Neural-network predictions for known or invented materials (not simulated directly):

## scandium gallium sulfide Sc7Ga9S24 [Pmm2]
ML-r2SCAN results
remark: without LO-TO splitting
maximum zone-center phonon frequency (no LO-TO splitting): 435 1/cm

## a-Al-W-O-N (cation ratio Al:W = 53:47, N/(N+O) = 0.12)
ML-r²SCAN+rVV10 results
remark: a learned potential made the glass
volumetric mass density: 5.17 g/cm³

## (0001)-oriented CoLaTeO6 surface [P-31c], from the bulk band edges
ML-r2SCAN results
valence band maximum below the vacuum level: 4.07 eV

## thallium lithium lead arsenide TlLi3Pb4As3 [P-6m2], (0001) slab
ML-r²SCAN+rVV10 results
electron work function: 3.53 eV

## lithium titanium vanadium oxide Li2Ti3V2O10 [Cmcm]
ML-r2SCAN results
r2SCAN high-frequency relative permittivity: 5.57

## Hf6OC [R32]
ML-PBEsol results
shear modulus μ: 78 GPa

## (100)-oriented Sn2Ga4Sc4Zr3Ba surface [P4/mmm]
ML-r2SCAN results
surface energy: 1.13 J/m²

## Mn2Ca4SiGe2O12 [R3], T/K = 300
ML-r²SCAN+U results
k_L (no isotope scattering): 1.78 W m-1 K-1